These calculated values have been blurred a little, so none is exact.

For a substitutional In impurity at the Zn site paired with a Zn monovacancy in ZnSe, the approximate DFT-HSE06 pair binding energy (E_F = E_v + E_g/2, > 0 is attractive) is about 0.90 eV.
Approximate DFT-r2SCAN energy change on moving the impurity from bulk silicon to the interface for C in place of Ge or Si at the interface of Ge on Si(110) (0.8×10¹⁴ per cm²): about -0.11 eV.
For the work of separation of the tetragonal ZnSnAs2(101)/tetragonal Ba2ZnN2(110) interface, approximate r2SCAN+rVV10 yields 0.94 J m⁻².
For a system consisting of crystalline Ti3MoN4 on amorphous HfO2 with 7 O/nm² between them (remark: a learned potential made the glass), the approximate DFT-r2SCAN ideal work of separation with unrelaxed surfaces is 3.6 J m⁻².
For the pair binding energy (neutral pair from neutral constituents, > 0 is attractive) for a substitutional Cl impurity at the S site paired with a substitutional Se impurity at the S site in 2H-MoS2 (P6_3/mmc) (remark: Cl_S–Se_S(0) has its parts in two layers), the approximate DFT-HSE06 value is -0.3 eV.
Approximate DFT-HSE06 puts the E_c − ε(-/2-) for Au on a lattice site paired with B on a lattice site in Si at about -0.3 eV.
For a substitutional O impurity at the F site paired with a Ca monovacancy in fluorite CaF2 (remark: O_F–v_Ca(+1) can rearrange into a lower defect; the host may rearrange around O_F–v_Ca(+1); O_F–v_Ca can rearrange into a lower defect), the approximate DFT-HSE06 ε(2+/+) − E_v is about 0.5 eV.
Going by approximate DFT-r2SCAN, the migration energy barrier E_m parallel to the (0 0 1) plane for Pd migration by the vacancy mechanism in Ti (P63/mmc, hcp, on Ti's site, paired with a vacancy of Ti) should be about 0.73 eV.
Based on approximate r2SCAN+rVV10 with HSE06 band edges, the conduction band step from the bottom layer to the top layer for 1L-ZrSeS/1L-PtSeS is estimated at about -0.49 eV.
With exchange and correlation described by approximate r2SCAN+rVV10, the work of separation for P-3m1 Ag2F(01-11) on C2/m Zn2V2O7(110) (remark: this method failed a lab check: work of separation) is 0.9 J m⁻².
We report the approximate DFT-HSE06 ε(+/0) − E_v for Al vacancy in theta-Al2O3 (C2/m) (remark: the host may rearrange around v_Al(+1)) as about 0.83 eV.
Approximate DFT-HSE06 energy difference ΔE (Si site in the bulk-like region of Si0.75Ge0.25 minus main interfacial site) for the Si/Si0.75Ge0.25(001) heterostructure with Te replacing an interfacial Ge or Si atom (1.66×10¹⁴ per cm²) (remark: the alloy is an ordered stand-in): about 0.07 eV.
Note that the approximate r2SCAN+rVV10 with HSE06 band edges conduction band step from the bottom layer to the top layer for 1L-Mo0.5W0.5Se2/1L-BiITe is 0.68 eV.
Within the approximate PBE0 approximation, the ε(2+/+) − E_v for Sc on Hf's site next to Si on Hf's site in monoclinic HfO2 (P21/c) (remark: the host may rearrange around Sc_Hf–Si_Hf(+1)) takes the value about 0.6 eV.
Approximate DFT-r2SCAN relative energy of the most stable configuration found at 4.94 Å separation (q = -2, closest pair set to zero) for a substitutional N impurity at the O site paired with a substitutional Y impurity at the Zr site in monoclinic ZrO2: about -0.17 eV.
Evaluating the relative energy of the most stable configuration found at 3.76 Å separation (q = 0, closest pair set to zero) for Al on Si's site next to F on O's site in Si2N2O (Cmc21) with approximate DFT-r2SCAN gives 0.82 eV.
Approximate DFT-HSE06 predicts the metastable E_c − ε(-/2-) for Li on Zn's site next to interstitial H in zinc-blende ZnSe (F-43m) to be about 0.98 eV.
